Estimates, from a fitted model

Columns: ML-estimated electrical resistivity ρ [μΩ-cm]; ML-estimated thermal conductivity κ [W/(m K)]; ML-estimated shear modulus [GPa]
Ge₀.₅₉Sn₀.₄₁ is 42.4 8.1 34.1
SmAs₂Pd is 109 8.6 41.9
O11Re3Ta3 is 340 5.8 109
YbAu₄.₅₅Al₈Si₀.₄₅ is 39.5 20.8 46.7
EuTiIn2 is 71 11.0 35.0
PdIr₃Si₇ is 60 18.8 83
La₀.₇Tm₀.₃As is 218 1.93 43.8
PrB₂ is 49.0 28.2 107
ZrB₂Ni₂C is 54 22.4 97
Tb₀.₈Sm₀.₂ is 121 7.1 20.7
Li₁₅.₅₉₉Si₄Ni₀.₈₂₁ is 99 3.92 24.3
FeNi₂O₄ is 195 8.0 51
Ca3Ga6Si2Ge8 is 62 12.0 35.0
LaLiAl₃ is 28.5 29.1 45.2
MnRuSb is 100 11.9 49.9
CuIr is 16.2 49.8 97
SrNiSn₄ is 44.5 17.7 25.4
Ga₂Te is 59 13.8 20.8
Zr₃ScBi₂ is 82 11.6 41.1
SnVS2 is 76 12.1 30.0
EuRh₂Sn is 36.8 23.0 44.9
Nb₂CSe is 58 20.3 86
LuPt₂Sb is 40.9 19.8 45.4
Re₃B₀.₇Te₀.₃ is 102 10.9 119